Approximate values from a learned model for materials that may not exist (not calculations):

[ML-r2SCAN+rVV10] Bi2Se3 monolayer contacted by Os(0001): rigid work of separation = 2.55 J/m2
[ML-r2SCAN+rVV10] Bi2Te3 monolayer contacted by ZrC(100): rigid work of separation = 0.51 J/m2
[ML-r2SCAN+rVV10] ZrNCl monolayer contacted by Nb(100): rigid work of separation = 1.17 J/m2
[ML-r2SCAN+rVV10] monolayer MoSi2N4 on Rh(111): rigid work of separation = 0.55 J/m2
[ML-r2SCAN+rVV10] h-BN monolayer contacted by AuIn2(111): rigid work of separation = 0.28 J/m2
[ML-r2SCAN+rVV10] α-In2Se3 monolayer (octahedral In down) contacted by Ag(110): rigid work of separation = 0.91 J/m2
[ML-r2SCAN+rVV10] MoSSe monolayer (Se side down) contacted by Ta2Se: rigid work of separation = 0.34 J/m2
[ML-r2SCAN+rVV10] MoS2 monolayer contacted by ZrSiTe: rigid work of separation = 0.29 J/m2
[ML-r2SCAN+rVV10] PtSe2 monolayer contacted by PdTe2: rigid work of separation = 0.31 J/m2
[ML-r2SCAN+rVV10] WS2 monolayer contacted by NbSe2: rigid work of separation = 0.30 J/m2
[ML-r2SCAN+rVV10] Bi2Se3 monolayer contacted by TiS2: rigid work of separation = 0.25 J/m2
[ML-r2SCAN+rVV10] GeSe monolayer contacted by Cu(100): rigid work of separation = 1.34 J/m2
[ML-r2SCAN+rVV10] monolayer PdSe2 on Ag(111): rigid work of separation = 0.99 J/m2
[ML-r2SCAN+rVV10] ZrSe2 monolayer contacted by Hf(0001): rigid work of separation = 2.40 J/m2
[ML-r2SCAN+rVV10] MoTe2 monolayer contacted by Al(111): rigid work of separation = 0.43 J/m2
[ML-r2SCAN+rVV10] α-In2Se3 monolayer (octahedral In down) contacted by ZrC(100): rigid work of separation = 0.70 J/m2
[ML-r2SCAN+rVV10] MoS2 monolayer contacted by Zr(0001): rigid work of separation = 3.04 J/m2
[ML-r2SCAN+rVV10] monolayer PtSe2 on NbN(100): rigid work of separation = 1.55 J/m2
[ML-r2SCAN+rVV10] monolayer BiOCl on VN(100): rigid work of separation = 0.42 J/m2
[ML-r2SCAN+rVV10] MoTe2 monolayer contacted by Pb(111): rigid work of separation = 0.43 J/m2
[ML-r2SCAN+rVV10] Sb2Te3 monolayer contacted by Mo(110): rigid work of separation = 2.92 J/m2
[ML-r2SCAN+rVV10] SnS2 monolayer contacted by As(01-12): rigid work of separation = 0.33 J/m2
[ML-r2SCAN+rVV10] monolayer WSi2N4 on Ca2N: rigid work of separation = 0.77 J/m2
[ML-r2SCAN+rVV10] PdS2 monolayer contacted by Tl(10-10): rigid work of separation = 0.47 J/m2
[ML-r2SCAN+rVV10] PdS2 monolayer contacted by Cu(100): rigid work of separation = 1.33 J/m2
[ML-r2SCAN+rVV10] PdS2 monolayer contacted by PtTe2: rigid work of separation = 0.29 J/m2
[ML-r2SCAN+rVV10] PdSe2 monolayer contacted by PtTe2: rigid work of separation = 0.31 J/m2
[ML-r2SCAN+rVV10] ZrNCl monolayer contacted by Tl(0001): rigid work of separation = 0.37 J/m2
[ML-r2SCAN+rVV10] SnS monolayer contacted by Ir(111): rigid work of separation = 1.86 J/m2
[ML-r2SCAN+rVV10] h-BN monolayer contacted by Co(10-10): rigid work of separation = 0.53 J/m2
[ML-r2SCAN+rVV10] GaS monolayer contacted by Ir(111): rigid work of separation = 0.90 J/m2
[ML-r2SCAN+rVV10] WS2 monolayer contacted by Sb(01-12): rigid work of separation = 0.35 J/m2